Machine-learning estimates, not calculations

* zinc-blende InP (F-43m), first-neighbour pair formed by Lu substituting for In and the F interstitial: ML-estimated HSE06 Fermi-level-dependent binding energy at mid-gap 0.38 eV
* tungstenite (WS2) (P63/mmc), Ag on W's site next to interstitial Na: ML-estimated HSE06 pair binding energy at total charge -2 1.5 eV
* B1 MgO, F_O substitutional defect and a vacancy left by a missing Mg atom on neighbouring sites: ML-HSE06 defect-pair binding energy for F_O(+1) + v_Mg(-2) → F_O–v_Mg(-1) 1.36 eV
* wurtzite AlN (P63mc), nearest-neighbour pair of one Ca atom in place of a host Al atom and Cl on the N sublattice: ML-HSE06 binding energy (Fermi level at the valence band's top) 0.18 eV
* wurtzite GaN, Ge_Ga-Be_i pair: ML-HSE06 pair binding energy at total charge +1 0 eV
* rutile SnO2, complex of one H atom in an interstitial position and Si at a site normally held by Sn at nearest-neighbour separation: ML-HSE06 Fermi-level-dependent binding energy at mid-gap 0.49 eV
* wurtzite BeO (P63mc), Mo on Be's site next to Y on Be's site: ML-HSE06 (remark: shallow levels aren't counted) ε(-1/-2) referenced to the valence band edge 8.31 eV
* bixbyite In2O3, nearest-neighbour pair of a single Se atom replacing O and the H interstitial: ML-HSE06 (remark: shallow levels aren't counted) transition level below conduction band (+7/+5) 2.38 eV
* β-Si3N4 (P63/m), vacancy on the N sublattice as a nearest neighbour of the Hf-on-Si substitution: surrogate HSE06 (remark: shallow levels aren't counted) energy of the -1/-2 transition above the valence band top 4.34 eV
* 4H-SiC, F interstitial beside a Mn_Si substitution: surrogate HSE06 (remark: shallow levels aren't counted) transition level above valence band (0/-1) 1.46 eV
* bixbyite Y2O3, +1 state of Lu atom at an interstitial site: ML-predicted HSE06 long-range migration barrier 1.89 eV
* TiO2 (I41/amd), Y migration by the vacancy mechanism, anatase, on Ti's site, paired with a vacancy of Ti, charge -5: ML-HSE06 migration barrier 2.33 eV
* monoclinic zirconium oxide (P2₁/c), interstitial vanadium diffusion, 4+ charge state: estimated r2SCAN migration barrier 2.17 eV
* ZnS (F-43m), interstitially diffusing Ni, q = +2, zinc-blende: ML-predicted r2SCAN diffusion barrier 0.8 eV
* diamond (C), complex formed by an interstitial vanadium atom and substitutional Ba: ML-estimated DFT-HSE06 (remark: shallow levels aren't counted) (+/2+) thermodynamic transition level above the valence band edge 0.86 eV
* tetragonal SrTiO3, nearest-neighbour configuration of one Si atom in place of a host Ti atom and Ag substituting for Ti: estimated HSE06 (remark: shallow levels aren't counted) +1/0 thermodynamic level (from VBM) 0.44 eV
* rutile GeO2 (P42/mnm), complex of a single Na atom replacing Ge and P substituting for O at nearest-neighbour separation: ML-predicted HSE06 (remark: shallow levels aren't counted) thermodynamic charge transition level (0/-2) from the valence band 2.73 eV
* monoclinic HfO2, Re on Hf's site next to interstitial O: ML-estimated HSE06 (remark: shallow levels aren't counted) (+1/0) level measured from the valence band maximum 2.31 eV
* zinc-blende ZnSe, Cl on the Se sublattice immediately neighbouring a single Sr atom replacing Zn: estimated HSE06 reaction energy gain for Cl_Se(+1) + Sr_Zn(0) → Cl_Se–Sr_Zn(+1) 0.33 eV
* crystalline InGaZnO4, with Ga and Zn ordered in rows, K on Ga's site next to Zn on Ga's site: ML-estimated HSE06 binding energy when E_F lies at the conduction band's bottom -0.77 eV
* diamond cubic Si (Fd-3m), nearest-neighbour configuration of interstitial C and interstitial Cl: estimated HSE06 energy gain upon C_i(-1) + Cl_i(+1) → C_i–Cl_i(0) 2.15 eV
* zinc-blende CdTe, P occupying one Te site next to one Na atom in place of a host Cd atom: ML-HSE06 (remark: shallow levels aren't counted) transition level above valence band (0/-2) 0.61 eV
* SiGe, ordered as zinc blende (the real alloy is random), complex of C on the Si site and interstitial Co: estimated HSE06 binding energy of the pair in charge state 0 0.27 eV
* cuprite Cu2O, interstitial Si [+4]: ML-HSE06 diffusion barrier 1.1 eV
* alpha-Ge, one C atom in an interstitial position paired with C substituting for Ge at nearest-neighbour distance: ML-estimated HSE06 complex binding energy with E_F at mid-gap 1.49 eV
* alpha-quartz SiO2, S at an O site paired with a Fe interstitial: ML-estimated HSE06 (remark: shallow levels aren't counted) thermodynamic charge transition level (0/-1) from the valence band 7.43 eV
* HfZrO4 (Pc), Fe migration by the interstitial mechanism, ordered ferroelectric, charge +2: ML-predicted HSE06 rate-limiting migration barrier 2.36 eV
* rock-salt TaC, Zn substituting C and migrating via a C vacancy: estimated r2SCAN long-range migration barrier 4.02 eV
* rhombohedral LaAlO3, W on La's site next to a vacancy of La: ML-estimated HSE06 binding energy of the -1 complex 1.17 eV
* cubic BAs, Ti on B's site next to interstitial B: ML-predicted HSE06 reaction energy gain for Ti_B(0) + B_i(0) → Ti_B–B_i(0) 1.27 eV
* zircon, ZrSiO4, Al_Zr-Te_O pair: estimated HSE06 stabilization energy of the pair in Al_Zr(-1) + Te_O(0) → Al_Zr–Te_O(-1) 1.04 eV
* zinc-blende GaAs, Ag_Ga-Fe_i pair: ML-estimated HSE06 binding energy (positive if they attract) (Fermi level at mid-gap) 0.84 eV